Estimated by a model fitted to DFT

Within estimated r²SCAN+rVV10, P4/mmm TiAl(001) on P6/mmm TiB2(0001) is found to have a work of separation W$_{sep}$ of 8.09 J/m^2.
AuSn(0001)/titanium carbide (100) was studied in estimated r²SCAN+rVV10, where its work of separation W$_{sep}$ equals 1.92 J/m^2.
P63/mmc LaSeF(0001) on P21/c NdPO4(001) was studied in estimated r²SCAN+rVV10, where its work of separation W$_{sep}$ equals 0.94 J/m^2.
Within estimated r²SCAN+rVV10, Pm-3m MgPd(111) on Pnma Sb2S3(100) (remark: this method failed a lab check: work of separation) is found to have a work of separation W$_{sep}$ of 1.55 J/m^2.
Within estimated r²SCAN+rVV10, tungsten carbide (11-20)/lutetium phosphate (110) (remark: this method failed a lab check: work of separation) is found to have a work of separation W$_{sep}$ of 1.85 J/m^2.
Within estimated r²SCAN+rVV10, pentavanadium trisilicide (110)/Ti$_{2}$AlC(0001) is found to have a work of separation W$_{sep}$ of 4.25 J/m^2.
Ti$_{3}$InN(111)/niobium-tin(110) was studied in estimated r²SCAN+rVV10, where its work of separation W$_{sep}$ equals 3.71 J/m^2.
Pa-3 PdAs2(110) on Pm-3n Nb3Au(110) was studied in estimated r²SCAN+rVV10, where its work of separation W$_{sep}$ equals 3.54 J/m^2.
Within estimated r²SCAN+rVV10, niobium monoboride (001)/vanadium aluminum carbide (10-10) is found to have a work of separation W$_{sep}$ of 2.73 J/m^2.
Within estimated r²SCAN+rVV10, Pmn21 WTe2(001) on Pm-3m TbHg(110) is found to have a work of separation W$_{sep}$ of 1.19 J/m^2.
Within estimated r²SCAN+rVV10, Pnma PrScO3(100) on Pnma Bi2S3(100) is found to have a work of separation W$_{sep}$ of 0.76 J/m^2.
Within estimated r²SCAN+rVV10, 6H silicon carbide (0001)B/boron subphosphide (0001) is found to have a work of separation W$_{sep}$ of 5.79 J/m^2.